Values estimated by a neural network:

At the ML-DFT-HSE06 level, Si on Ga's site in AgZn2GaO4 (space group I-42m) (remark: further charges may be stable) shows a (+1/0) thermodynamic transition level above the valence band edge of 1.60 eV.
At the ML-r2SCAN with HSE06 band edges level, an O monovacancy in SnInO$_{3}$ (space group P$\bar{3}$1m, no. 162) (remark: further charges may be stable) shows a (+1/0) thermodynamic transition level above the valence band edge of 1.10 eV.
At the ML-DFT-HSE06 level, an interstitial Li atom in PdSeO$_{3}$ (space group C2/m, no. 12) (remark: further charges may be stable) shows a (+1/0) thermodynamic transition level above the valence band edge of 1.79 eV.
According to ML-r2SCAN+rVV10 with HSE06 band edges, Sr on the Mg site in MgSr$_{2}$P$_{2}$ (space group Cmc2$_{1}$, no. 36) (remark: further charges may be stable) has a (+1/0) thermodynamic transition level above the valence band edge of 0.01 eV.
At the ML-r2SCAN with HSE06 band edges level, O on B's site in YZnB5O10 (space group P21/c) (remark: further charges may be stable) shows a (+1/0) thermodynamic transition level above the valence band edge of 1.99 eV.
According to ML-DFT-HSE06, Hf on Y's site in YScO2Se (space group P21/m) (remark: further charges may be stable) has a (+1/0) thermodynamic transition level above the valence band edge of 2.97 eV.
At the ML-r2SCAN+rVV10 with HSE06 band edges level, Sr on Be's site in ZnBeTe2 (space group R3m) (remark: further charges may be stable) shows a (+1/0) thermodynamic transition level above the valence band edge of 0.01 eV.
According to ML-r2SCAN with HSE06 band edges, Gd on Y's site in Li8Y3Sc4AlS16 (space group P2/m) (remark: further charges may be stable; 4f levels left out) has a (+1/0) thermodynamic transition level above the valence band edge of 0.01 eV.
At the ML-r2SCAN with HSE06 band edges level, a F-for-O substitution in SnHf$_{3}$Sr$_{4}$O$_{12}$ (space group P$\bar{1}$, no. 2) (remark: further charges may be stable) shows a (+1/0) thermodynamic transition level above the valence band edge of 4.94 eV.
According to ML-r2SCAN with HSE06 band edges, a vanadium-for-Sn substitution in SnZn$_{2}$GeP$_{4}$ (space group I$\bar{4}$, no. 82) (remark: further charges may be stable) has a (+1/0) thermodynamic transition level above the valence band edge of 0.10 eV.
At the ML-r2SCAN with HSE06 band edges level, a W-for-vanadium substitution in V$_{3}$AlO$_{9}$ (space group C2/c, no. 15) (remark: further charges may be stable) shows a (+1/0) thermodynamic transition level above the valence band edge of 3.10 eV.
According to ML-DD-RSH-CAM, S on Pt's site in Cs3KPt6S8 (space group P2) (remark: further charges may be stable) has a (+1/0) thermodynamic transition level above the valence band edge of 0.61 eV.
At the ML-DD-RSH-CAM level, an interstitial H atom in Ti$_{3}$PbO$_{7}$ (space group P2$_{1}$/m, no. 11) (remark: further charges may be stable) shows a (+1/0) thermodynamic transition level above the valence band edge of 3.31 eV.
According to ML-DD-RSH-CAM, S on Ba's site in K2BaTiS5 (space group P1) (remark: further charges may be stable) has a (+1/0) thermodynamic transition level above the valence band edge of 0.76 eV.
According to ML-DFT-HSE06, an O monovacancy in Y$_{2}$Li$_{5}$Si$_{4}$O$_{13}$F (space group P2$_{1}$/m, no. 11) (remark: further charges may be stable) has a (+1/0) thermodynamic transition level above the valence band edge of 3.26 eV.
At the ML-r2SCAN with HSE06 band edges level, a N monovacancy in BrN (space group F$\bar{4}$3m, no. 216) (remark: further charges may be stable) shows a (+1/0) thermodynamic transition level above the valence band edge of 1.07 eV.
According to ML-r2SCAN+rVV10 with HSE06 band edges, O on the Sn site in SnRa$_{3}$O (space group Pnma, no. 62) (remark: further charges may be stable) has a (+1/0) thermodynamic transition level above the valence band edge of 0.23 eV.
At the ML-DFT-HSE06 level, Fe on Mg's site in Mg2HgZnSe4 (space group I-42m) (remark: further charges may be stable) shows a (+1/0) thermodynamic transition level above the valence band edge of 0.67 eV.
According to ML-DFT-HSE06, an interstitial H atom in AlCd$_{2}$AgO$_{4}$ (space group I$\bar{4}$2m, no. 121) (remark: further charges may be stable) has a (+1/0) thermodynamic transition level above the valence band edge of 1.37 eV.
At the ML-DD-RSH-CAM level, Se on Zn's site in Zn3BeSe4 (space group P-43m) (remark: further charges may be stable) shows a (+1/0) thermodynamic transition level above the valence band edge of 0.91 eV.
According to ML-DD-RSH-CAM, interstitial Co in Fe$_{2}$CoO$_{4}$ (space group Fd$\bar{3}$m, no. 227) (remark: further charges may be stable) has a (+1/0) thermodynamic transition level above the valence band edge of 3.14 eV.
At the ML-r2SCAN+rVV10 with HSE06 band edges level, I on Se's site in YScSe3 (space group C2/m) (remark: further charges may be stable) shows a (+1/0) thermodynamic transition level above the valence band edge of 1.39 eV.
At the ML-r2SCAN with HSE06 band edges level, interstitial O in Ti$_{2}$CsSbO$_{6}$ (space group P6$_{3}$, no. 173) (remark: further charges may be stable) shows a (+1/0) thermodynamic transition level above the valence band edge of 1.00 eV.
According to ML-DFT-HSE06, a N monovacancy in BeN$_{2}$ (space group C2/c, no. 15) (remark: further charges may be stable) has a (+1/0) thermodynamic transition level above the valence band edge of 2.06 eV.
According to ML-r2SCAN+rVV10 with HSE06 band edges, a Zr-for-In substitution in ordered In$_{0.75}$Al$_{0.25}$Sb (space group P$\bar{4}$3m, no. 215) (remark: further charges may be stable) has a (+1/0) thermodynamic transition level above the valence band edge of 0.60 eV.
At the ML-r2SCAN with HSE06 band edges level, an oxygen vacancy in Sc(TeO3)(OH) (space group P-1) (remark: further charges may be stable) shows a (+1/0) thermodynamic transition level above the valence band edge of 2.46 eV.
According to ML-DD-RSH-CAM, W on Nb's site in ScNbO4 (space group P2/c) (remark: further charges may be stable) has a (+1/0) thermodynamic transition level above the valence band edge of 4.54 eV.
At the ML-DFT-HSE06 level, F on O's site in NaAgN2O4 (space group P213) (remark: further charges may be stable) shows a (+1/0) thermodynamic transition level above the valence band edge of 0.94 eV.
According to ML-DFT-HSE06, Pd on As's site in Na2HAsO4 (space group P21) (remark: further charges may be stable) has a (+1/0) thermodynamic transition level above the valence band edge of 1.53 eV.
According to ML-r2SCAN with HSE06 band edges, a Ge-for-Bi substitution in Bi$_{4}$AgF$_{13}$ (space group I$\bar{4}$, no. 82) (remark: further charges may be stable) has a (+1/0) thermodynamic transition level above the valence band edge of 2.54 eV.
According to ML-DD-RSH-CAM, an interstitial H atom in PtRb$_{2}$Cl$_{6}$ (space group Fm$\bar{3}$m, no. 225) (remark: further charges may be stable) has a (+1/0) thermodynamic transition level above the valence band edge of 2.57 eV.
At the ML-r2SCAN with HSE06 band edges level, a Na monovacancy in TlNa$_{2}$CsF$_{6}$ (space group R3, no. 146) (remark: further charges may be stable) shows a (+1/0) thermodynamic transition level above the valence band edge of 1.09 eV.